Estimates, from a fitted model

# ML-estimated energy gap [electron volts]; ML-estimated Debye temperature [K]; ML-estimated enthalpy of formation [eV/atom]; ML-estimated average atomic volume [Å³ per atom]
Al₀.₁₆As₀.₇₆Ga₀.₈₄Sb₀.₂₄: 1.19, 320, -0.38, 24.0
Cu1.6Zn1.25Sn0.784Ge0.196Se4 (I-4): 1.09, 250, -0.51, 22.9
Sn₀.₇₄B₀.₂₆O₂: 3.83, 500, -2.08, 11.19
GeSe₀.₇S₀.₃: 1.30, 230, -0.30, 22.1
Rb0.25Cs0.75Br: 6.85, 150, -2.09, 39.7
SiSbGe2.4Te0.6: 0.71, 230, -0.05, 24.9
Cs4Cu3Bi9O17: 1.86, 200, -1.28, 19.22
orthorhombic BaBr₂.₇₃Cl₀.₂₇Cs (Pnma): 6.40, 140, -2.44, 39.4
RbGdC2S6: 3.04, 210, -0.91, 23.2
P₃IrO₉: 3.44, 370, -2.00, 13.13
hexagonal Hg₃PSe₄Br (P6₃mc): 2.26, 140, -0.29, 27.1
Li₂Ge₆O₁₃: 5.30, 500, -2.04, 11.35
Zn₃Li₁₆C₃Se₄N₂O₁₄: 3.92, 410, -1.72, 12.26
Ca2VBO6: 3.16, 500, -3.00, 12.31
RuCs₂O₃: 0.85, 200, -1.48, 20.9
PrCsTe₄Si: 1.64, 130, -1.04, 37.7